According to ML-DFT-r2SCAN, Lu5Si3 on Ga2AsP(110) has an interface energy of -0.53 J/m².
According to ML-r2SCAN+rVV10, bilayer AlSe (remark: this method failed a lab check) has a work of separation of 0.224 J/m².
According to ML-DFT-r2SCAN, Rh₂MoScLa₆O₃ (P6₃/mmc) has a bulk modulus of 87 GPa.
At the ML-r2SCAN+rVV10 level, PdS₂(001) grown on Cu(111), fit 2 (remark: this method failed a lab check) shows a work of separation of 1.31 J/m².
According to ML-DFT-r2SCAN, a neutral Be vacancy in TaBe9Nb2ReTc3 (P2/m) (Be-rich) has a formation energy of 1.56 eV.
According to ML-r2SCAN+rVV10 with HSE06 band edges, R3m BaTiO3(11-20) on Pnma MoO3(100) has a valence offset (film less substrate) of 2.20 eV.
According to ML-r2SCAN+rVV10, P-31m SrSb2O6(10-12) on Fm-3m KF(100) (remark: this method failed a lab check) has a work of separation of 0.60 J/m².
According to ML-optB86b-vdW, GaBaKC₆ (P4mm) has a formation energy of 0.04 eV per atom.
At the ML-HSE06 + spin-orbit coupling level, the In₀.₂₅Al₀.₁₂₅Ga₀.₆₂₅As₀.₈₁₂₅P₀.₁₈₇₅/GaAs₁₋ₓSbₓ (x = 0.0625) heterojunction, strained to GaAs (001) (remark: this method failed a lab check) shows an electron barrier from the first layer into the second of -0.04 eV.
According to ML-DFT-r2SCAN, a dilute Ge solute in Zn (Im-3m) has a heat of solution from its element of 0.69 eV.
At the ML-r2SCAN with HSE06's shift level, glassy Zn₀.₄₄Ge₀.₂₇W₀.₂Si₀.₀₉O₁.₇₆ (remark: a learned potential made the glass; this method failed a lab check) shows a predicted Tauc gap of 4.27 eV.
According to ML-DFT-r2SCAN, a neutral V(O) center in Al₃₂O₄₇ (Cm) (in the oxygen-rich limit) has a formation energy of 5.72 eV.
At the ML-r2SCAN with HSE06's shift level, glassy W₀.₄₇Zr₀.₄B₀.₁₃O₂.₄ (remark: a learned potential made the glass; this method failed a lab check) shows a predicted Tauc gap of 4.23 eV.
According to ML-r2SCAN+rVV10 with HSE06 band edges, the interface between Au(001) and MgF₂(101) has an electron barrier of 3.82 eV.
According to ML-DFT-r2SCAN, the PtMg₃Y₃Ge₂ (112̄0) surface (P6̄2m) has an adsorption energy of H2O by r2SCAN of -1.19 eV.
According to ML-DFT-r2SCAN, LiNb3O8 (Cmcm) has a mean electron effective mass of 1.12 electron masses.
According to ML-r2SCAN+rVV10, Hf₂PTe₂ (2L) (remark: this method failed a lab check) has a work of separation of 0.355 J/m².
At the ML model of the study of adsorption in HSE06+D4 (starting from r2SCAN's structures) level, the Be₆TiGe₆ (0001) surface (P6/mmm) shows an adsorption energy of Cl by HSE06+D4 of -1.20 eV.
According to ML-r2SCAN+rVV10, the MgO (111) surface has a surface energy of 2.77 J/m².
At the ML-r2SCAN+rVV10 level, glassy aluminum silicon boron oxynitride (Si/(Al+Si+B) = 0.32, B/(Al+Si+B) = 0.09, N/(N+O) = 0.5) (remark: a learned potential made the glass) shows a density of 2.95 g/cm³.
At the ML-r2SCAN+rVV10 level, glassy Si-N (43 at.% N, balance Si, 2.134 g/cc) (remark: a learned potential made the glass) shows a Young's modulus of 125 GPa.
According to ML-r2SCAN+rVV10, 1L-WSi₂N₄ supported on Ti₃C₂Cl₂ has a unrelaxed work of separation of 0.30 J/m².
According to ML-DFT-r2SCAN, the (10-10) surface of Gd3InO6 (R-3) has a surface energy of 1.28 J/m².
At the ML-r2SCAN with hybrid band edges level, the interface between Tm₀.₇Al₀.₃O₁.₀₉N₀.₂₇ and GaN (remark: a learned potential made the glass; this method failed a lab check; 4f levels left out) shows an electron barrier of 1.39 eV.